Estimated by a model fitted to DFT

compound; space group; case; method; remark; result
monoclinic HfO2; P21/c; nearest-neighbour pair of the W-on-Hf substitution and a single B atom replacing Hf; ML-HSE06; -; binding energy for B_Hf(-1) + W_Hf(-1) → B_Hf–W_Hf(-2) 0.18 eV
diamond; -; Mn on the C sublattice adjacent to Ge on the C sublattice; ML-predicted HSE06; -; pair binding energy at total charge -1 -0.36 eV
wurtzite ZnO; -; H interstitial directly beside the Zr-on-Zn substitution; ML-predicted HSE06; shallow levels aren't counted; energy of the +3/+1 transition above the valence band top 2.26 eV
HfZrO4; Pc; extra, interstitial C atom beside W substituting for Hf, an ordered alloy; ML-predicted HSE06; -; charge-neutral pair binding energy 1.52 eV
monoclinic ZrO2; -; nearest-neighbour pair of C at a site normally held by Zr and one Sc atom in place of a host Zr atom; estimated HSE06; shallow levels aren't counted; transition level above valence band (+1/0) 0.8 eV
orthorhombic Si2N2O; -; O monovacancy next to a single As atom replacing N; surrogate HSE06; -; binding energy with the Fermi level at mid-gap 0.74 eV
α-Al2O3; R-3c; B on Al's site next to interstitial vanadium (V, which isn't a vacancy); ML-estimated HSE; -; pairing energy (positive if bound) for B(Al)× + vanadium(i)′ ⇌ (B(Al)–vanadium(i))′ 2.81 eV
TiN; -; Ti-site S with an adjacent Ti vacancy, rock-salt; ML-r2SCAN; -; migration barrier 3.57 eV
CoSi2; Fm-3m; Si-site Sc with an adjacent Si vacancy, fluorite-type; ML-estimated r2SCAN; -; energy barrier for diffusion (excluding formation) 1.97 eV
zinc-blende SiGe; -; one Be atom in an interstitial position and Sn on the Ge sublattice side by side, an ordered alloy; ML-estimated HSE06; -; binding energy for all-neutral constituents 0.19 eV
silicon; -; complex of substitutional beryllium on the silicon sublattice and palladium in place of one silicon atom; surrogate HSE06; shallow levels aren't counted; ε(0/-1) above the valence band maximum 0.77 eV
hafnon (HfSiO4); -; Fe on Hf's site next to Mg on Hf's site; ML-predicted HSE06; shallow levels aren't counted; -2/-3 level, VBM-referenced 2.28 eV